Neural-network predictions for possibly hypothetical materials:

## Hf2Zr2Se9 (P-1)
ML-r2SCAN+rVV10 results
energy of formation: -1.40 eV/atom

## amorphous As17Ga25Te58
an ML model of a learned potential results
density: 5.19 g/cm³

## GaN channel with an amorphous HfCdO3 dielectric
ML-r2SCAN with hybrid band edges results
remark: a learned potential made the glass; this method failed a lab check
electron barrier: -0.04 eV

## LiInF4 (I41/a)
ML-r²SCAN results
electronic permittivity: 2.34

## double-layer PbSiS3
ML-r2SCAN+rVV10 results
remark: this method failed a lab check
work of separation: 0.273 J/m²

## Fm-3m Ag(111) on Fm-3m BaO(100)
ML-r2SCAN+rVV10 with HSE06 band edges results
remark: this method failed a lab check
electron barrier: 1.61 eV

## YBiTe3 (P21/m)
ML-r2SCAN+rVV10 results
hole mass: 0.77 m_e

## orthorhombic Na3H13C9N12O8 (Cmce, orthorhombic)
ML-r2SCAN+rVV10 results
remark: without LO-TO splitting
top optical phonon: 3620 cm-1

## film of Nb6C5 on Ga2AsSb (001)
ML-r²SCAN results
interface energy: 1.20 J/m²

## orthorhombic MgS4ScY (Imma, orthorhombic)
ML-r²SCAN results
shear modulus: 28.7 GPa

## (Al0.37La0.35B0.28)2O3 glass
ML-r²SCAN results
remark: a learned potential made the glass
static dielectric constant: 13.1

## orthorhombic O3TeTi2 (Pcca, orthorhombic)
ML-r2SCAN+rVV10 results
estimated band gap: 0.04 eV

## P6/mmm LaZn5 (11-21)/Pm-3m BaSnO3 (100) junction
ML-r2SCAN+rVV10 results
remark: this method failed a lab check
work of separation: 2.33 J/m²

## Sc4Ni3Ir (Pmmm)
ML-r²SCAN results
bulk modulus: 129 GPa

## rhombohedral Br8Cs3SrTl3 (R-3m, rhombohedral)
ML-HSE06 results
estimated band gap: 4.47 eV

## triclinic Cr2Li2O7 (P-1, triclinic), interchange of one Li atom and one Cr atom, charge: 0
ML-r²SCAN results
energy to exchange two nearby atoms: 3.53 eV

## BaCaV2Ga2 (P-3m1)
ML-r²SCAN results
energy of formation: -0.19 eV/atom

## Ni4Hg2ZnAl2 (I4/mmm)
ML-r²SCAN results
estimated band gap: 0.00 eV

## rhombohedral Al7Cu4Ru2Zn (R-3m, rhombohedral)
ML-r²SCAN results
energy of formation: -0.37 eV/atom

## orthorhombic C4Sc2YZr (C2221, orthorhombic)
ML-r2SCAN, from the Fermi surface results
mean plasma frequency: 3.24 eV

## Au3ZnNi (P-1), (001) surface
ML-r²SCAN results
surface energy: 0.95 J/m2

## cubic Mg8N3PtZn4 (P-43m, cubic)
ML-r²SCAN results
shear modulus: 52 GPa

## film of MgAu on Ge (110)
ML-r2SCAN with HSE06 band edges results
remark: this method failed a lab check
electron barrier: 0.65 eV

## P-3m1 Ge2As2Te5 (0001)/P-3m1 AgScSe2 (10-10) junction
ML-r2SCAN+rVV10 results
remark: this method failed a lab check
work of separation: 0.32 J/m²